Approximate values: calculated results with some random noise added.

The conduction offset (film less substrate) that approximate r²SCAN+rVV10 with HSE06 band edges assigns to BaSrTi2O6(100) [I4mm] [perovskite (110)] grown on TiCoSb(110) [F-43m] is -1.16 eV.
We consider 1L-MoSi2N4/1L-PtTe2, for which the approximate r²SCAN+rVV10 with HSE06 band edges electron barrier from the lower sheet into the upper is -0.09 eV.
The value we adopt for the approximate HSE06 migration barrier (along [0 1 0]) of interstitial Pd diffusion in θ-Al2O3 (C2/m, charge state +2) is about 1.36 eV.
If you need the solute-vacancy binding energy (positive if they attract) for Ni-vacancy-assisted migration of Ni-site Sn in fcc Ni (Fm-3m), approximate r2SCAN gives 0.4 eV.
Our approximate r²SCAN+rVV10 with HSE06 band edges estimate of the valence offset (film less substrate) for CaMg2As2(10-11) [P-3m1] grown on InPO4(010) [Cmcm] is about 3.77 eV.
Modelling Ge in place of Al or Ga at the interface of AlAs on GaAs(001) (0.78×10¹⁴ per cm²) with approximate r2SCAN, one finds that the segregation energy (from the interior of GaAs) is about -0.02 eV.
If approximate PBE0 is used for P incorporated on the Si sublattice complexed with a missing Si atom in β-Si3N4 (remark: the host may rearrange around P_Si–v_Si(+1); the host may rearrange around P_Si–v_Si(0); P_Si–v_Si can rearrange into a lower defect), the resulting transition level above valence band (+1/0) is 0.8 eV.
The approximate PBE0 functional places the transition level above valence band (+1/-1) for interstitial H next to interstitial O in cubic Y2O3 (Ia-3) at about 2.4 eV.
The approximate HSE06+SOC result for the electron barrier from the first layer into the second of the interface of GaAs with ZnSe on GaAs(110) (remark: this method failed a lab check: barrier for electrons) is about 0.1 eV.
Turning to Cl incorporated on the O sublattice complexed with Sc incorporated on the Zr sublattice in monoclinic ZrO2, the approximate PBE0 transition level above valence band (+2/0) amounts to about 1.54 eV.
Applied to Ga_Ge on the film side of the a-Ti0.50(Si,Ge)0.50/Si0.5Ge0.5 contact (sample 4, site 3, neighbors: 4 Ti + 2 Ge + 1 Si), approximate r²SCAN (Ansatz, unrelaxed) gives the segregation energy from the bulk as -0.44 eV.
For a V5Si3 contact on c-BN(110) (remark: this method failed its lab check), approximate r²SCAN with HSE06 band edges gives the hole barrier as about 2.5 eV.
Modelling substitutional C on the Si site at the GaP/Si(001) interface (1.69×10¹⁴ cm⁻²) with approximate HSE06, one finds that the segregation energy (from the interior of Si) is about -0.38 eV.
Note on an oxygen divacancy in rhombohedral perovskite LaAlO3: transition level above valence band (+1/0) with approximate PBE0 is about 4.19 eV.
System: 1L-ZrSSe/1L-PtSe2 (remark: this method failed a lab check: barrier for holes); functional: approximate r²SCAN+rVV10 with HSE06 band edges; hole barrier from the lower sheet into the upper: 0.52 eV.
